Task: estimate the ML model of the study of adsorption in HSE06+D4 (starting from r²SCAN's structures) result for the (130) surface of ZrTi2Ge (Cmcm).
Answer: energy of adsorption of CO from the D4-corrected HSE06 hybrid functional -3.5 eV

Q: What does ML-r²SCAN+rVV10 give for K5BBrCl7 (#65)?
A: The hole effective mass is 6 m0.

Q: What does ML-r²SCAN+rVV10 give for SrSe (#225) (calculated at 300 K)?
A: The lattice contribution to thermal conductivity in the isotopically pure limit is 17 W/m-K.

Q: What does ML-r²SCAN+rVV10 with HSE06 band edges give for I4/mcm Zr2Ni(101) on F-43m ScPtSb(110) (remark: this method failed a lab check)?
A: The n-type SBH is 0.8 eV.